ML estimates for possibly hypothetical materials (not simulated directly)

We ran ML-HSE06 on TlIn26P27 (P1, no. 1) and found that its predicted E_gap is 1.39 eV.
We ran ML-r2SCAN on Au2Bi3 (P6_3/mmc, no. 194) and found that its incompressibility is 72 GPa.
We ran an ML model of a dielectric-dependent hybrid+SOC on the PbTiO3–PbTi0.75Hf0.25O3 heterointerface (substrate: AgNbO3(001)) (remark: this method failed a lab check) and found that its E_c(PbHf0.25Ti0.75O3) - E_c(PbTiO3) is 0.00 eV.
When amorphous SiO2/HfO2 with a mixed-oxide dipole layer (50% Sr, 50% Te) is calculated with ML-r2SCAN (remark: a learned potential made the glass; this method failed a lab check; the HfO2 is largely crystalline), the threshold voltage shift ΔV_th is -0.909 V.
We ran ML-r2SCAN on an Ag3Sb(001) slab (Pmmn, no. 59) and found that its r²SCAN ΔE_ads(H) is 0.14 eV.
When the (101) surface of SmMo2Ni10 (Immm) is calculated with ML-r2SCAN, the specific surface energy is 2.24 J m-2.
We ran ML-HSE06 on amorphous Si84Sr16 oxynitride with 7% N (remark: a learned potential made the glass) and found that its predicted band gap (tail states included) is 4.83 eV.
We ran ML-r²SCAN+rVV10 on La2In3Sn6Bi3 (P-42_1m, no. 113) and found that its predicted E_gap is 0.00 eV.